Output of a DFT surrogate for known or invented materials (not first-principles results).

tetragonal Sn2Mg2RaRbAs5 (No. 122) / ML-r²SCAN / total infrared intensity: 2471 km/mol
monoclinic Mo4Y2O15 (No. 14) / ML-r2SCAN+U and HSE06 / total infrared intensity: 17591 km/mol
tetragonal FeCaNaO2F2 (No. 129) / ML-r2SCAN+U and HSE06 / total infrared intensity: 3466 km/mol
tetragonal Ge2TiO4 (No. 95) / ML-r2SCAN+U and HSE06 / total infrared intensity: 10506 km/mol